Surrogate-model predictions for known or invented materials (not calculations).

Pd2Ga–CdZnTe2 (110) interface
functional: ML-r2SCAN
interface energy per unit area: 0.85 J/m2

V2C–InGaP2 (110) interface
functional: ML-r2SCAN
interface energy per unit area: 1.21 J/m2

PdCu on InP(110)
functional: ML-r2SCAN
interface energy per unit area: -0.12 J/m2

TaAl3–AlN (000-1) interface
functional: ML-r2SCAN
interface energy per unit area: 1.88 J/m2